Rough figures, taken from calculations and perturbed at random

When Br diffusing interstitially in Al2O3 [R-3c, rhombohedral] (corundum, q = +1) is calculated with approximate DFT-HSE06, the 3D migration energy barrier Em is 1.72 eV.

We ran approximate DFT-r2SCAN on N diffusing interstitially in GeO2 [P3121, trigonal] (α-quartz, q = +3) and found that its ΔEm ([0 0 1] direction) is 1.19 eV.